| Formula | Space group | Method | Transverse wave speed cT [km s⁻¹] |
|---|---|---|---|
| Zr2IrAu3 | Amm2 | ML-r²SCAN | 2.0 |
| Zn2ZrO4 | I-42d | ML-r²SCAN | 2.7 |
| TiCoP2 | Pmc21 | ML-r²SCAN | 4.5 |
| Al4Zn2Ni15P3Au17 | P42/n | ML-r²SCAN | 1.7 |
| CrNi8 | P3 | ML-r²SCAN | 3.3 |
| cesium hydride (CsH) | Fm-3m | ML-r²SCAN | 1.4 |
| NbRuAl | Imma | ML-r²SCAN | 3.4 |
| Sr2CaPu3Cr3Se18 | P-1 | ML-r²SCAN | 1.8 |